ML estimates for materials that may not exist (not simulated directly).

* amorphous Zr47Fe38Ge15 oxide: ML-r2SCAN+rVV10 (remark: a learned potential made the glass) E_form -2.87 eV/atom
* CsC8Bi3 (P21/m): ML-r2SCAN+rVV10 average linear thermal expansivity at T = 300 K 13.3 ppm/°C